Surrogate-model predictions:

crystal	space group	system	method	remark	result
BaO2Pb	P21/c, No. 14	-	ML-r²SCAN+U shifted to the HSE06 gap	-	refractive index n in the crystallographic c direction at λ = 589 nm 2.31
Ge2I3In4La2N9Zn2	I-42m, No. 121	-	ML-HSE06+D3	-	estimated band gap with SOC 1.79 eV
ScVO4	I41/a	interstitial O	ML-r²SCAN with HSE06 band edges	further charges may be stable	donor ionization energy (+/0) 2.77 eV
Ca5Mn7In3Ag4Rh9	P-42m	-	ML-r2SCAN meta-GGA	-	bulk modulus 96 GPa
Cl6CoK3Li	P-4m2, No. 115	-	ML-r²SCAN+U shifted to the HSE06 gap	-	ideal PCE at 0.5 μm absorber thickness (direct transitions only) 0.0 %
Cr4S2Si	R-3m, No. 166	-	ML-r2SCAN meta-GGA	-	maximum on-site magnetic moment 3.09 μB
Nd2O5Si	P21/c, No. 14	-	ML-r2SCAN meta-GGA	-	cell volume per atom 13.7 Å3/atom
GaIr5La2Pt	Fmmm, No. 69	-	ML-r2SCAN meta-GGA	-	avg. Im ε_inter for λ from 800 to 2500 nm 52.7